Surrogate-model predictions

| Formula | Method | Remark | Separation work [J m⁻²] |
|---|---|---|---|
| P2/c ScNbO₄(110) with a Fm3̄m Au(111) overlayer | ML-estimated r2SCAN+rVV10 | this method failed a lab check: work of separation | 0.62 |
| R3̄m LiPb(011̄2) with an Im3̄m Li(110) overlayer | ML-estimated r2SCAN+rVV10 | - | 1.27 |